Within ML-r2SCAN+rVV10, C4H4Br2SrN8O6 (P21/c) is found to have a hole mass of 11.3 m0. Within ML-DFT-r2SCAN, the (1 0 0) surface of Na2Se2O5 (P2_1/m) (from the bulk band edges) is found to have a VBM depth below vacuum of 6.05 eV. Cs4Mn2OCl10 (Pbca) was studied in ML-r2SCAN+rVV10, where its hole mass equals 8.5 m0. BeSiP2 (P21/m) was studied in ML-DFT-r2SCAN, where its average LTC at 300 K excluding isotope scattering, from r2SCAN Boltzmann transport calculations equals 91 W/m-K. Within ML-DFT-r2SCAN, Hf2MgCu7Pt6 (P-3m1) is found to have a bulk modulus of 183 GPa. Within ML-r2SCAN+rVV10, R-3m LiCoO2(10-14) on Pbam Y4C5(010), fit 2 (remark: this method failed a lab check) is found to have a W_sep of 2.13 J/m^2. amorphous S oxynitride with 73% N was studied in ML-r2SCAN with HSE06's shift (remark: a learned potential made the glass; this method failed a lab check), where its estimated optical band gap E_g from the Tauc plot equals 3.83 eV. Nb vacancy hopping in Nb2Si (Pnnm) (path: the easiest) was studied in ML-r2SCAN on a learned potential's paths, where its migration energy ΔE_m equals 1.62 eV.